Machine-learning estimates, not calculations

Formula; Space group; Case; Method; Remark; Result
rutile SnO2; P42/mnm; barium incorporated on the tin sublattice neighboring strontium incorporated on the tin sublattice; ML-estimated HSE06; shallow levels aren't counted; (0/−) defect level above the top of the valence band 1.49 eV
HfO2; Pca21; C on Hf's site next to interstitial Na; ML-predicted HSE06; shallow levels aren't counted; (3+/2+) defect level above the top of the valence band 0.55 eV
wurtzite GaN; -; arsenic incorporated on the nitrogen sublattice neighboring the copper interstitial; ML-predicted HSE06; -; complex binding energy (> 0 is attractive) for Fermi level at the valence band maximum -0.02 eV
zinc-blende GaAs; F-43m; beryllium incorporated on the gallium sublattice neighboring the vanadium interstitial; ML-estimated HSE06; -; complex binding energy (> 0 is attractive) for (Be_Ga–vanadium_i)[0] formed from Be_Ga[−] + vanadium_i[+] 0.54 eV
cubic Cu2O; Pn-3m; copper self-interstitial neighboring the manganese interstitial; estimated HSE06; shallow levels aren't counted; (3+/2+) defect level below the bottom of the conduction band 1.98 eV
alpha-Al2O3; -; nitrogen incorporated on the oxygen sublattice neighboring tin incorporated on the aluminum sublattice; ML-estimated HSE06; shallow levels aren't counted; (+/0) defect level below the bottom of the conduction band 6.12 eV
molybdenite (MoS2); P63/mmc; chlorine incorporated on the sulfur sublattice neighboring scandium incorporated on the molybdenum sublattice; ML-estimated HSE06; -; complex binding energy (> 0 is attractive) for (Cl_S–Sc_Mo)[−] formed from Cl_S[+] + Sc_Mo[2−] 1.45 eV
SiO2; P3221; H migration by the interstitial mechanism, α-quartz, charge +1; ML-estimated r²SCAN; -; migration barrier 0.43 eV
zinc-blende ZnSe; F-43m; sulfur incorporated on the selenium sublattice neighboring a zinc antisite on the selenium site; surrogate HSE06; shallow levels aren't counted; (2+/0) defect level above the top of the valence band 1.46 eV
BAs; F-43m; Ge migration by the interstitial mechanism, zinc-blende, charge +4; ML-predicted r²SCAN; -; migration barrier 2.72 eV
2H-WSe2; -; lanthanum incorporated on the tungsten sublattice neighboring sulfur incorporated on the selenium sublattice; ML-HSE06; shallow levels aren't counted; (−/2−) defect level above the top of the valence band 1.04 eV
diamond-cubic Ge; Fd-3m; As on Ge's site next to Te on Ge's site; ML-estimated HSE06; -; complex binding energy (> 0 is attractive) for (As_Ge–Te_Ge)[2+] formed from As_Ge[+] + Te_Ge[2+] + e⁻ -0.25 eV
bixbyite In2O3; Ia-3; molybdenum diffusing interstitially, q = +2; ML-estimated r²SCAN; -; migration barrier 1.6 eV
wurtzite ZnO; P63mc; germanium incorporated on the zinc sublattice neighboring the copper interstitial; ML-HSE06; -; complex binding energy (> 0 is attractive) for Fermi level at the valence band maximum -1.76 eV
diamond cubic Si; Fd-3m; Cd on Si's site next to Sn on Si's site; estimated HSE06; shallow levels aren't counted; (−/2−) defect level above the top of the valence band 1.1 eV
zinc-blende GaP; -; nitrogen incorporated on the phosphorus sublattice neighboring the manganese interstitial; surrogate HSE06; shallow levels aren't counted; (0/−) defect level below the bottom of the conduction band 0.1 eV
4H-SiC; -; hafnium incorporated on the carbon sublattice neighboring the vanadium interstitial; ML-predicted HSE06; -; complex binding energy (> 0 is attractive) for (Hf_C–vanadium_i)[5+] formed from Hf_C[2+] + vanadium_i[3+] -0.56 eV
zircon-type HfSiO4; I41/amd; carbon diffusing interstitially, q = 0; ML-predicted r²SCAN; -; migration barrier 1.67 eV
zinc-blende InP; F-43m; Ga on In's site next to interstitial Cr; estimated HSE06; -; complex binding energy (> 0 is attractive) for neutral pair from neutral constituents 0.13 eV
zinc-blende AlAs; -; iron incorporated on the aluminum sublattice neighboring silicon incorporated on the arsenic sublattice; ML-predicted HSE06; -; complex binding energy (> 0 is attractive) for neutral pair from neutral constituents 0.8 eV
monoclinic ZrO2; P21/c; tantalum incorporated on the zirconium sublattice neighboring the lithium interstitial; ML-estimated HSE06; -; complex binding energy (> 0 is attractive) for Fermi level at the conduction band minimum 0.29 eV
hexagonal La2O3; P-3m1; iron incorporated on the lanthanum sublattice neighboring the hydrogen interstitial; estimated HSE06; -; complex binding energy (> 0 is attractive) for Fermi level in the middle of the gap 0.65 eV
BeO; P63mc; W migration by the interstitial mechanism, wurtzite, charge +2; estimated r²SCAN; -; migration barrier 2.4 eV
monoclinic ZnGaInO4; P2/m; vacant zinc site neighboring an oxygen self-interstitial, ordered alloy; ML-predicted HSE06; -; complex binding energy (> 0 is attractive) for (Va_Zn–O_i)[2+] formed from Va_Zn[+] + O_i[+] 1.61 eV
beta-Ga2O3; C2/m; molybdenum incorporated on the gallium sublattice neighboring a gallium self-interstitial; ML-predicted HSE06; shallow levels aren't counted; (+/−) defect level above the top of the valence band 4.15 eV
2H-WS2; -; iron incorporated on the tungsten sublattice neighboring the lithium interstitial; ML-predicted HSE06; shallow levels aren't counted; (+/−) defect level above the top of the valence band 0.42 eV
wurtzite AlN; P63mc; phosphorus diffusing interstitially, q = +1; ML-predicted r²SCAN; -; migration barrier 1.25 eV
beta-Si3N4; P63/m; boron incorporated on the silicon sublattice neighboring sulfur incorporated on the nitrogen sublattice; ML-HSE06; -; complex binding energy (> 0 is attractive) for (B_Si–S_N)[2−] formed from B_Si[−] + S_N[−] 0.28 eV
zircon-type ZrSiO4; I41/amd; vacancy-mediated chlorine diffusion on the oxygen sublattice, q = +1; surrogate r²SCAN; -; migration barrier 4.07 eV
monoclinic ordered Hf0.5Zr0.5O2; Pc; iron incorporated on the hafnium sublattice neighboring tungsten incorporated on the zirconium sublattice, ordered alloy; ML-estimated HSE06; -; complex binding energy (> 0 is attractive) for Fermi level in the middle of the gap 0.47 eV
fluorite CaF2; -; lithium incorporated on the calcium sublattice neighboring a vacant calcium site; estimated HSE06; -; complex binding energy (> 0 is attractive) for (Li_Ca–Va_Ca)[0] formed from Li_Ca[0] + Va_Ca[0] 1.05 eV
tetragonal TiSrO3; -; gallium incorporated on the titanium sublattice neighboring selenium incorporated on the oxygen sublattice; ML-HSE06; shallow levels aren't counted; (+/−) defect level above the top of the valence band 1.4 eV